A fitted model's guesses (not calculations).

Formula & Symmetry & Functional & Result \\
\hline
AlMn(100) & Fd$\bar{3}$m, #227 & ML-BEEF-vdW, on RPBE's structures & OH adsorption energy (BEEF-vdW) -1.09 eV \\
Mg$_{6}$GeSb(001) & Pm, #6 & ML-r2SCAN+rVV10 & WF 3.68 eV \\